Neural-network predictions:

A sulfur-site vacancy (VS) in CaS (Fm$\bar{3}$m) was studied in ML-HSE06 (remark: further charges may be stable), where its E(+/0) - E$_{VBM}$ equals 2.73 eV.
amorphous Se94Zn6 oxide was studied in ML-r2SCAN+rVV10 (remark: a learned potential made the glass), where its mass density (ρ) equals 4.19 g cm⁻³.
Within ML-r2SCAN, H$_{6}$LiPt$_{7}$Si$_{2}$Y$_{2}$ (Immm) is found to have a G of 47.8 GPa.
A (10$\bar{1}$0)-oriented surface of Al$_{3}$Cu$_{2}$La (P6/mmm) was studied in an ML model of the study of adsorption in HSE06 (starting from r2SCAN's structures), where its CO adsorption energy (HSE06) equals -1.15 eV.
V3CoIrRu (I4/mmm) was studied in ML-r2SCAN, where its ω$_{p}$ equals 3.78 eV.
Be$_{2}$Ge$_{2}$N$_{20}$Si$_{3}$Sr$_{15}$Zn$_{3}$ (P2$_{1}$) was studied in ML-r2SCAN, where its average electron effective mass equals 0.40 m₀.
Mg$_{2}$Sn$_{2}$Sr (P2$_{1}$/m) was studied in ML-r2SCAN, where its formation energy per atom equals -0.48 eV per atom.
Within ML-r2SCAN+rVV10, amorphous Si$_{25.5}$B$_{3.7}$Zr$_{2.4}$Ta$_{2}$O$_{66.4}$ (remark: a learned potential made the glass) is found to have a formation energy of -2.97 eV per atom.
A substitutional sulfur impurity at the oxygen site (SO) in Al$_{4}$BaO$_{7}$ (Pmn2$_{1}$) (Δμ at the growth limit of lowest defect ΔH$_{f}$) was studied in ML-r2SCAN with HSE06 band edges (remark: further charges may be stable), where its ΔH$_{f}$ (E$_{F}$ = E$_{VBM}$ + E$_{g}$/2) equals 1.08 eV.
P-4m2 Si3Ge(110) [diamond structure (100)] on P-3m1 NiTe2(0001) was studied in ML-r2SCAN+rVV10 (remark: this method failed a lab check), where its work of separation per unit area equals 1.23 J/m2.
A (012)-oriented surface of HfO$_{4}$Si (P2$_{1}$/c) was studied in ML-r2SCAN, where its valence band maximum below the vacuum level equals 7.71 eV.
Within ML-r2SCAN, Na$_{7}$P$_{3}$ (P6$_{3}$/mmc) is found to have a high-frequency dielectric constant ε$_{∞}$ (r2SCAN) of 6.59.